Surrogate-model predictions

P3112 V6C5(0001) on Fm-3m CaF2(111) was studied in ML-estimated r²SCAN+rVV10 (remark: this method failed a lab check: work of separation), where its work of separation per unit area equals 0.8 J m⁻². Within ML-estimated r²SCAN+rVV10, the ScGe(010)/SnTe(110) interface (remark: this method failed a lab check: work of separation) is found to have a work of separation per unit area of 1.11 J m⁻². P4/mmm MnPt(001) on P63/mmc MnAs(10-10) was studied in ML-estimated r²SCAN+rVV10, where its work of separation per unit area equals 2.52 J m⁻². Within ML-estimated r²SCAN+rVV10, the Ag$_3$Sn(100)/Mo$_2$GaC(0001) interface is found to have a work of separation per unit area of 3.6 J m⁻². the Al(100)/Be(10$\bar{1}$1) interface was studied in ML-estimated r²SCAN+rVV10, where its work of separation per unit area equals 2.37 J m⁻². the TiO(20$\bar{1}$)/RhSi(100) interface was studied in ML-estimated r²SCAN+rVV10, where its work of separation per unit area equals 2.58 J m⁻². the TiGa$_3$(001)/Ta(100) interface was studied in ML-estimated r²SCAN+rVV10, where its work of separation per unit area equals 3.71 J m⁻². the Y$_2$C$_3$(100)/hexagonal NbN(10$\bar{1}$0) interface was studied in ML-estimated r²SCAN+rVV10, where its work of separation per unit area equals 2.04 J m⁻². Within ML-estimated r²SCAN+rVV10, the Mo$_3$Si(110)/Pd(110) interface is found to have a work of separation per unit area of 5.49 J m⁻². Within ML-estimated r²SCAN+rVV10, the Ag$_2$F(10$\bar{1}$0)/BiSe$_2$(100) interface (remark: this method failed a lab check: work of separation) is found to have a work of separation per unit area of 0.98 J m⁻². Within ML-estimated r²SCAN+rVV10, Fd-3m YRh2(110) on Cmcm Ta3N5(001) (remark: this method failed a lab check: work of separation) is found to have a work of separation per unit area of 2.61 J m⁻². the YB$_6$(111)/rhombohedral Ga$_2$O$_3$(0001) interface was studied in ML-estimated r²SCAN+rVV10 (remark: this method failed a lab check: work of separation), where its work of separation per unit area equals 1.52 J m⁻². Within ML-estimated r²SCAN+rVV10, Y(0001) on rutile-type TiO$_2$(100) (remark: this method failed a lab check: a work of adhesion's change between two substrates) is found to have an interface separation energy of 2.62 J m⁻². Within ML-estimated r²SCAN+rVV10, I41md TaAs(001) on I-43d Cu15Si4(100) is found to have a work of separation per unit area of 4.15 J m⁻². Within ML-estimated r²SCAN+rVV10, the cubic PbTiO$_3$(110)/RbO(013) interface is found to have a work of separation per unit area of 0.4 J m⁻². Within ML-estimated r²SCAN+rVV10, CuPd(110) on polar orthorhombic hafnia-type HfO$_2$(100) (remark: this method failed a lab check: a work of adhesion's change between two substrates) is found to have an interface separation energy of 1.27 J m⁻². Within ML-estimated r²SCAN+rVV10, the CaAg(010)/WN(10$\bar{1}$0) interface is found to have a work of separation per unit area of 1.78 J m⁻². P-6m2 WC(10-10) on P63/mmc CuScO2(11-20) was studied in ML-estimated r²SCAN+rVV10 (remark: this method failed a lab check: work of separation), where its work of separation per unit area equals 1.37 J m⁻². Within ML-estimated r²SCAN+rVV10, P63/mmc V2AlC(0001) on P213 PtAl(100) is found to have a work of separation per unit area of 4.29 J m⁻². Within ML-estimated r²SCAN+rVV10, the TaAs$_2$(10$\bar{1}$)/TaO$_2$(100) interface is found to have a work of separation per unit area of 0.66 J m⁻². the MoP$_2$(111)/Re(10$\bar{1}$0) interface was studied in ML-estimated r²SCAN+rVV10, where its work of separation per unit area equals 4.06 J m⁻². the PrPt$_2$(110)/LaScO$_3$(100) interface was studied in ML-estimated r²SCAN+rVV10 (remark: this method failed a lab check: work of separation), where its work of separation per unit area equals 1.8 J m⁻². the Pd$_7$Se$_4$(010)/SrAgP(10$\bar{1}$0) interface was studied in ML-estimated r²SCAN+rVV10 (remark: this method failed a lab check: work of separation), where its work of separation per unit area equals 1.52 J m⁻². the NbIr$_3$(100)/TaIr$_3$(100) interface was studied in ML-estimated r²SCAN+rVV10, where its work of separation per unit area equals 7.98 J m⁻². Pt(001) on Ca-ended CaSnO3(010) (orthorhombic perovskite structure) was studied in ML-estimated r²SCAN+rVV10 (remark: this method failed a lab check: a work of adhesion's change between two substrates), where its interface separation energy equals 1.57 J m⁻². the Li$_2$CeP$_2$(0001)/Bi$_2$Te$_2$S(0001) interface was studied in ML-estimated r²SCAN+rVV10, where its work of separation per unit area equals 0.41 J m⁻². Within ML-estimated r²SCAN+rVV10, the LaPd$_3$(100)/AlSb(110) interface (remark: this method failed a lab check: work of separation) is found to have a work of separation per unit area of 2.56 J m⁻². P3121 AlPO4(0001) on P63/mmc LiNbO2(0001) was studied in ML-estimated r²SCAN+rVV10, where its work of separation per unit area equals 2.09 J m⁻². Within ML-estimated r²SCAN+rVV10, the K(110)/Ir(110) interface is found to have a work of separation per unit area of 1.5 J m⁻². Within ML-estimated r²SCAN+rVV10, Al(001) on PtSi(111) (MnP structure) (remark: this method has passed no lab check, and failed one on pairs that react) is found to have an interface separation energy of 2.57 J m⁻². Fm-3m Fe3Al(100) on Pnma Sb2S3(100) was studied in ML-estimated r²SCAN+rVV10 (remark: this method failed a lab check: work of separation), where its work of separation per unit area equals 2.31 J m⁻². Within ML-estimated r²SCAN+rVV10, F-43m BeS(110) on R-3m RbTmO2(10-14) is found to have a work of separation per unit area of 0.67 J m⁻².